1. In₂SrB₂Te₄S₃ (R-3): ML-r²SCAN+rVV10 electron effective mass m* 0.6 m0
2. Cs₃PSe₃ (C2/c): ML-r²SCAN+rVV10 electron effective mass m* 2.1 m0
3. RbZnCoNF10 (Cm): ML-r2SCAN electron effective mass m* 22 m0
4. Sr₂MgYO₆ (P1): ML-r²SCAN+U electron effective mass m* 10 m0